Estimated by a model fitted to DFT

NbSe2(0001) on a SrRuO3(010) substrate / ML-estimated r2SCAN+rVV10 / interfacial work of separation: 0.98 J/m^2
SrRuO3(010) on a Bi2OS2(001) substrate / ML-estimated r2SCAN+rVV10 (remark: this method failed a lab check: work of separation) / interfacial work of separation: 1.78 J/m^2
TaNi2(001) on a Cs2HgO2(001) substrate / ML-estimated r2SCAN+rVV10 (remark: this method failed a lab check: work of separation) / interfacial work of separation: 0.57 J/m^2
Ag(100) on a HfIr3(100) substrate / ML-estimated r2SCAN+rVV10 / interfacial work of separation: 3.35 J/m^2
P6/mmm NbAu2(10-11) on Pm-3n W(110) / ML-estimated r2SCAN+rVV10 / interfacial work of separation: 4.4 J/m^2
P4/mmm FePt(101) on Pnma BaCO3(001) / ML-estimated r2SCAN+rVV10 (remark: this method failed a lab check: work of separation) / interfacial work of separation: 0.37 J/m^2
I4/mmm In(110) on I4/mmm BaO2(110) / ML-estimated r2SCAN+rVV10 (remark: this method failed a lab check: work of separation) / interfacial work of separation: 0.46 J/m^2
ThTe(110) on a Mo5Ge3(101) substrate / ML-estimated r2SCAN+rVV10 / interfacial work of separation: 2.56 J/m^2
TbHg(100) on a Cu2ZnSnS4(100) substrate / ML-estimated r2SCAN+rVV10 (remark: this method failed a lab check: work of separation) / interfacial work of separation: 3.4 J/m^2
ZrO2(101) (tetragonal zirconia type) with a Pt3Sn(111) overlayer / ML-estimated r2SCAN+rVV10 (remark: this method failed a lab check: a work of adhesion's change between two substrates) / interfacial work of separation: 0.93 J/m^2
YGe3(001) on a SrMg(111) substrate / ML-estimated r2SCAN+rVV10 / interfacial work of separation: 1.74 J/m^2
NiMnSb(100) on a TaN(10-10) [P-62m] substrate / ML-estimated r2SCAN+rVV10 / interfacial work of separation: 3.4 J/m^2
Im-3m Mo(100) on I4/mmm MoSi2(101) / ML-estimated r2SCAN+rVV10 / interfacial work of separation: 4.53 J/m^2
Bi(0001) on W2B(101) (CuAl2 structure) / ML-estimated r2SCAN+rVV10 (remark: this method has passed no lab check, and failed one on pairs that react) / interfacial work of separation: 1.88 J/m^2
Zr(0001) on a Mo2N(101) substrate / ML-estimated r2SCAN+rVV10 / interfacial work of separation: 4.51 J/m^2
rock salt-structured SrO(001) with a Mg(0001) overlayer / ML-estimated r2SCAN+rVV10 (remark: this method failed a lab check: a work of adhesion's change between two substrates) / interfacial work of separation: 0.6 J/m^2
Pnma GeS(100) on Cmcm KCuO2(010) / ML-estimated r2SCAN+rVV10 / interfacial work of separation: 0.23 J/m^2
Sb2Te(0001) on a K2Se3(110) substrate / ML-estimated r2SCAN+rVV10 (remark: this method failed a lab check: work of separation) / interfacial work of separation: 0.26 J/m^2
CoPt(001) on a Pt2Si3(10-10) substrate / ML-estimated r2SCAN+rVV10 / interfacial work of separation: 4.01 J/m^2
Nb2GaC(0001) on an Al(110) substrate / ML-estimated r2SCAN+rVV10 / interfacial work of separation: 3.7 J/m^2
ZrRu(111) on a Rb2O(111) substrate / ML-estimated r2SCAN+rVV10 (remark: this method failed a lab check: work of separation) / interfacial work of separation: 1.76 J/m^2
Fm-3m PbSe(100) on I-4m2 KGa3(112) / ML-estimated r2SCAN+rVV10 / interfacial work of separation: 0.74 J/m^2
ilmenite-structured MgTiO3(0001) with a Zr(0001) overlayer / ML-estimated r2SCAN+rVV10 (remark: this method failed a lab check: a work of adhesion's change between two substrates) / interfacial work of separation: 1.87 J/m^2
PrHg(110) on a VB2(10-12) substrate / ML-estimated r2SCAN+rVV10 / interfacial work of separation: 2.65 J/m^2